# Values estimated by a neural network for possibly hypothetical materials (not simulated directly)

We ran ML-DFT-r2SCAN on LiSr2ReO6 [Fm-3m] and found that its predicted direct band gap with SOC is 2.29 eV.
When Zr6As2P3S [C2/m, no. 12] is calculated with ML-r2SCAN+rVV10, the interband imaginary permittivity ε″ at 0.5 eV is 59.